Machine-learned estimates follow: all values approximate what the named method would give, and none is a calculation or measurement. Some random noise has been added.

ML-predicted r2SCAN puts the work of separation after relaxation for Ni(111) in contact with zircon-type ZrSiO4(101) across an interface containing N impurities at 6.8e14 cm⁻² (remark: not checked against measurements) at 1.1 J/m².
In this work, the relaxed work of separation (cost per unit area of detaching the film, with the impurity on the more favourable face) for Ag(001)/Ru-ended RuSi(111) (caesium chloride structure) with Cl at 1.00 monolayer coverage between film and substrate (remark: this method has passed no lab check, and failed one on pairs that react) at the ML-predicted r2SCAN+rVV10 level is about 1.9 J/m2.
Entry for the Ru(0001)/HfO2(-111) (baddeleyite structure) junction incorporating 11.5 atoms of S per square nanometre (remark: not checked against measurements): ML-predicted r2SCAN relaxed interfacial work of separation = 0.1 J/m2.
The ML-predicted r2SCAN+rVV10 work of separation (relaxed, with the impurity staying on whichever surface gives the lower energy) for MnP-type NiGe(210) covered first with B at 11.0 atoms per nm² and then with Cr(110) (remark: this method has passed no lab check, and failed one on pairs that react) is 2.56 J/m2.
If ML-predicted r2SCAN+rVV10 is used for the Ni(001)/Mg-ended KMgF3(001) (cubic perovskite structure) junction incorporating a sheet density of 1.1e15 P atoms per cm² (remark: this method failed a lab check: a work of adhesion's change between two substrates), the resulting impurity-modified work of separation is 0.4 J/m2.
The pair binding energy (neutral charge states, negative if unbound) for SnO (P4/nmm) with one N atom in an interstitial position sitting right next to an interstitial Zr atom, according to ML-predicted HSE06, is 1.3 eV.
For the Pt(111)/β-gallia-type Ga2O3(100) stack with Cl impurities at 9.5e14 cm⁻² between the layers (remark: not checked against measurements), the work of separation (relaxed, with the impurity staying on whichever surface gives the lower energy) expected from ML-predicted r2SCAN is about 0.3 J/m2.
